Within ML-r²SCAN+rVV10, W3C5 (space group P-43m) is found to have a bulk modulus of 355 GPa.
Within an ML model of a dielectric-dependent hybrid + spin-orbit coupling, β-Ga2O3/β-Al1.25Ga0.75O3 on β-Al0.5Ga1.5O3(001) (remark: this method failed a lab check) is found to have a hole barrier from the first layer into the second of 0.20 eV.
Within ML-HSE, the (112) SrNb₂O₃(PO₄)₂ surface (space group Pmmm, no. 47) (from the bulk band edges) is found to have an ionization potential of 9.13 eV.
Cs₃Rb₇PH₉ (space group R3̄m, no. 166) was studied in ML-r²SCAN+rVV10, where its bulk modulus equals 12.0 GPa.
Within ML-r²SCAN, Nb9O21(PO4) (space group C2) (at 300 K) is found to have an isotopically pure lattice thermal conductivity of 3.5 W/(m K).
Within ML-r²SCAN+U, the (201̄) AgGdP₄O₁₂ surface (space group C2/c, no. 15) is found to have a surface energy of 0.64 J/m².
Within an ML model of the study of adsorption in HSE06+D4 (starting from r²SCAN's structures), the (111̄) Nb₃Al₂In₄O₉ surface (space group Cm, no. 8) is found to have an adsorption energy of O by HSE06+D4 of -0.94 eV.
Within ML-r²SCAN+rVV10, C₁₆H₁₁AgF₂N₃O₂P (space group P1̄, no. 2) is found to have a shear modulus of 5.8 GPa.
CdIn₃SnHgS₇ (space group R3m, no. 160) was studied in ML-r²SCAN+rVV10, where its bulk modulus equals 60 GPa.
hexagonal Na₃Sb(101̄0) grown on monoclinic TaON(100) was studied in ML-r²SCAN+rVV10 with HSE06 band edges, where its valence offset (film less substrate) equals 2.53 eV.
Pnma Sr2Ge(001) on Fm-3m CaF2(110) was studied in ML-r²SCAN+rVV10 (remark: this method failed a lab check), where its work of separation equals 0.79 J/m².
Within ML-HSEsol, Al₁₅BAs₁₆ (space group I4̄3m, no. 217) is found to have an estimated band gap of 1.93 eV.
Li3InB4O9 (space group P21/m) was studied in ML-r²SCAN, where its bulk modulus equals 100 GPa.
Within ML-r²SCAN, a dilute Ru impurity in Ir (space group Pm3̄n, no. 223) is found to have a heat of solution from its element of -0.13 eV.
A hydrogen interstitial defect (Hᵢ) in CsSnSe₃ (space group P1̄, no. 2) was studied in ML-r²SCAN+rVV10 with HSE06 band edges (remark: further charges may be stable), where its transition level above valence band (+1/0) equals 1.42 eV.
A neutral oxygen vacancy (V(O)) in LiMgAl₄Cu₆O₁₆ (space group R3̄m, no. 166) (O-rich limit) was studied in ML-r²SCAN, where its formation energy equals 0.97 eV.
Within ML-r²SCAN, the (210) MoCuSi surface (space group Pnma, no. 62) is found to have an adsorption energy of S by r2SCAN of -1.94 eV.
Within ML-r²SCAN, BiAl7V24O72 (space group P-1) is found to have an estimated band gap of 2.42 eV.
Within an ML model of a learned potential, As₁₇Ga₁₆Se₆₇ glass is found to have a density of 4.40 g/cm³.
Zr₄As₃ (space group I4̄3d, no. 220) was studied in ML-r²SCAN+rVV10, where its formation energy equals -1.22 eV per atom.
R-3m HgIn(01-12) on I-4 BAsO4(100) was studied in ML-r²SCAN+rVV10 with HSE06 band edges (remark: this method failed a lab check), where its electron barrier equals 0.48 eV.
the (201̄) Cu₂ZnSiTe₂S₂ surface (space group C2, no. 5) was studied in ML-r²SCAN, where its ionization potential equals 5.13 eV.
Ba₃CaHf₄O₁₂ (space group Pbca, no. 61) was studied in ML-r²SCAN, where its hole mass equals 3.6 m_e.
Al₁₀Si₁₄Sn₇As₉ (space group P4/mmm, no. 123) was studied in ML-r²SCAN, where its bulk modulus equals 67 GPa.
a Ni₃Sb contact to diamond(110) was studied in ML-r²SCAN, where its interface energy equals 3.82 J/m².
Within ML-r²SCAN+rVV10, bilayer Sb₂AsSe₂ (remark: this method failed a lab check) is found to have a work of separation of 0.374 J/m².
the InAs₀.₃₇₅P₀.₆₂₅/InAs₀.₄₃₇₅P₀.₅₆₂₅ heterojunction on a (001) GaSb substrate was studied in ML-HSE06 + spin-orbit coupling (remark: this method failed a lab check), where its electron barrier from the first layer into the second equals -0.02 eV.
Sr₈P₅Cl (space group I4̄, no. 82) was studied in ML-r²SCAN+rVV10, where its estimated band gap equals 1.84 eV.
Ta on U's site in K2UO4 (space group I4/mmm) was studied in ML-DD-RSH-CAM (remark: further charges may be stable), where its transition level above valence band (+1/0) equals 2.72 eV.
NaMg₂AlS₄ (space group Pmn2₁, no. 31) was studied in ML-r²SCAN+rVV10, where its formation energy equals -1.54 eV per atom.
Ba₂AlGe₂ (space group Pmn2₁, no. 31) was studied in ML-r²SCAN, where its estimated band gap equals 0.00 eV.
Within ML-RPBE, the (101̄2) MgMn₂C surface (space group P6₃/mmc, no. 194) is found to have an adsorption energy of Cl by RPBE of -1.93 eV.